Surrogate-model predictions

## A15 Nb3Au(100) on cubic Laves phase ZrW2(110)
ML-r²SCAN+rVV10 results
ideal work of separation (W_sep): 4.99 J m-2

## Pm-3m TiRe(100) on I-42m V3S(110)
ML-r²SCAN+rVV10 results
ideal work of separation (W_sep): 6.3 J m-2

## Pnma PdGe(011) on I4/mmm Hf3Te2(001)
ML-r²SCAN+rVV10 results
ideal work of separation (W_sep): 0.6 J m-2

## hexagonal Tc(10-10) on tetragonal Ba2CaWO6(110)
ML-r²SCAN+rVV10 results
remark: this method failed a lab check: work of separation
ideal work of separation (W_sep): 1.91 J m-2

## α-Ta(110) on tetragonal Mo3B2(201)
ML-r²SCAN+rVV10 results
ideal work of separation (W_sep): 5.21 J m-2

## P-3m1 SnS2(0001) on I4/mcm RbN3(100)
ML-r²SCAN+rVV10 results
ideal work of separation (W_sep): 0.26 J m-2

## orthorhombic NiSi(001) on orthorhombic Pd2B(101)
ML-r²SCAN+rVV10 results
ideal work of separation (W_sep): 2.97 J m-2

## rhombohedral Bi(0001) on rhombohedral La2GeI2(0001)
ML-r²SCAN+rVV10 results
remark: this method failed a lab check: work of separation
ideal work of separation (W_sep): 0.29 J m-2

## tetragonal MgF2(100) on β-Mg2Si(110)
ML-r²SCAN+rVV10 results
ideal work of separation (W_sep): 1.14 J m-2

## I41md NbAs(001) on P42/mnm MgSb2O6(001)
ML-r²SCAN+rVV10 results
remark: this method failed a lab check: work of separation
ideal work of separation (W_sep): 5.42 J m-2

## CaCu5-type YCo5(0001) on trigonal TiSe2(0001)
ML-r²SCAN+rVV10 results
ideal work of separation (W_sep): 1.75 J m-2

## α-Ta(110) on hexagonal CaAgP(10-10)
ML-r²SCAN+rVV10 results
remark: this method failed a lab check: work of separation
ideal work of separation (W_sep): 3.13 J m-2

## Cu(111) on V2C(111) (ζ-Fe2N structure)
ML-r²SCAN+rVV10 results
remark: this method has passed no lab check, and failed one on pairs that react
separation work: 3.16 J m-2

## SiO2(110) (I-42d) on ferroelectric orthorhombic ZrO2(100)
ML-r²SCAN+rVV10 results
ideal work of separation (W_sep): 3.07 J m-2

## orthorhombic Cr3C2(001) on hexagonal NbB2(0001)
ML-r²SCAN+rVV10 results
ideal work of separation (W_sep): 5.42 J m-2

## Pm-3m Cu3Au(111) on Pbcn Mo2C(010)
ML-r²SCAN+rVV10 results
ideal work of separation (W_sep): 3.63 J m-2

## cubic YPd3(100) on cubic CuBr(110)
ML-r²SCAN+rVV10 results
remark: this method failed a lab check: work of separation
ideal work of separation (W_sep): 1.55 J m-2

## cubic LuMg(110) on tetragonal Zr2Ni(101)
ML-r²SCAN+rVV10 results
ideal work of separation (W_sep): 2.7 J m-2

## Fm-3m Pd(110) on Pbcn V2C(010)
ML-r²SCAN+rVV10 results
ideal work of separation (W_sep): 4.74 J m-2

## I4/m Hf5Te4(110) on I-42m Cu2CdSnTe4(101)
ML-r²SCAN+rVV10 results
remark: this method failed a lab check: work of separation
ideal work of separation (W_sep): 0.99 J m-2

## face-centered cubic Ni(100) on monoclinic TaAs2(20-1)
ML-r²SCAN+rVV10 results
ideal work of separation (W_sep): 3.25 J m-2

## tetragonal Ti5Se4(100) on tetragonal Ir3Si(101)
ML-r²SCAN+rVV10 results
ideal work of separation (W_sep): 2.25 J m-2

## interface between Pb(001) and rock salt-structured LiCl(001)
ML-r²SCAN+rVV10 results
remark: this method failed a lab check: a work of adhesion's change between two substrates
separation work: 0.27 J m-2

## hcp Lu(0001) on orthorhombic Rb2PtS2(011)
ML-r²SCAN+rVV10 results
remark: this method failed a lab check: work of separation
ideal work of separation (W_sep): 1.19 J m-2

## monoclinic InNbO4(010) on tetragonal Zr3GeO8(001)
ML-r²SCAN+rVV10 results
ideal work of separation (W_sep): 2.48 J m-2

## tetragonal CoPt(100) on tetragonal AlInP2(112) [zincblende (110)]
ML-r²SCAN+rVV10 results
remark: this method failed a lab check: work of separation
ideal work of separation (W_sep): 2.32 J m-2

## Fm-3m HfC(100) on F-43m TbNiSb(100)
ML-r²SCAN+rVV10 results
remark: this method failed a lab check: work of separation
ideal work of separation (W_sep): 2.03 J m-2

## chalcopyrite AgAlTe2(110) on orthorhombic CuSbS2(100)
ML-r²SCAN+rVV10 results
ideal work of separation (W_sep): 0.4 J m-2

## orthorhombic SrCaSi(001) on tetragonal LaOCl(001)
ML-r²SCAN+rVV10 results
ideal work of separation (W_sep): 0.51 J m-2

## tetragonal TiAl3(112) on cubic Cu3VS4(110)
ML-r²SCAN+rVV10 results
remark: this method failed a lab check: work of separation
ideal work of separation (W_sep): 1.39 J m-2

## I-4 Zr3Te(110) on P4/nmm LaOF(100)
ML-r²SCAN+rVV10 results
remark: this method failed a lab check: work of separation
ideal work of separation (W_sep): 1.59 J m-2

## orthorhombic Fe3Al2Si4(010) on orthorhombic P2O5(100)
ML-r²SCAN+rVV10 results
remark: this method failed a lab check: work of separation
ideal work of separation (W_sep): 0.85 J m-2